These calculated values have been blurred a little, so none is exact.

We report the approximate HSE06+SOC valence band lineup (Zn0.6875Cd0.3125Se measured from Hg0.3125Cd0.6875S) for ZnxCd1−xSe (x = 0.6875)/HgxCd1−xS (x = 0.3125), (001) orientation, at the in-plane lattice constant of InP as about 0.3 eV.
When monolayer SnS2 on Ta(100) (remark: the sheet didn't stay whole) is treated with approximate r2SCAN+rVV10, the work per unit area to rigidly separate the interface is about 8.70 J m-2.
Question: For β-(AlxGa1−x)2O3 (x = 0.25)/β-(AlxGa1−x)2O3 (x = 0.375), (−201) orientation, at the in-plane lattice constant of β-Al0.75Ga1.25O3, what is the conduction band lineup (β-Al0.75Ga1.25O3 measured from β-Al0.5Ga1.5O3) in approximate dielectric-dependent hybrid+SOC? Answer: 0.25 eV.
For a system consisting of monolayer HfS2 on Re(10-10) (remark: the sheet didn't stay whole), the approximate r2SCAN+rVV10 work per unit area to rigidly separate the interface is 2.3 J m-2.
For Ti-vacancy-assisted migration of Ti-site Cu in hcp Ti (P63/mmc, hexagonal), approximate DFT-r2SCAN gives the vacancy formation energy (VFE) as 2.6 eV.
Approximate DFT-r2SCAN | the a-HfO2/crystalline WZrC2 interface, with 2 interfacial O atoms per nm² (remark: a learned potential made the glass) | unrelaxed W_ad | about 3.43 J m-2
